# Properties predicted by machine learning for real and hypothetical materials (not simulated directly)

Cs5BiTe4O16 [C2/c] by ML-r2SCAN shifted to the HSE06 gap -> long-wavelength birefringence 0.03
Mn5Pd4Mg4In [#65] by ML-DFT (r2SCAN) -> E_coh 3.4 eV atom⁻¹
In2Ag3(PO4)3 [#15] by ML-DFT (r2SCAN) -> formation energy with SOC -1.9 eV atom⁻¹
TiCoCuZn [F-43m] by ML-DFT (r2SCAN) -> energy of the lowest-lying plasmon 14 eV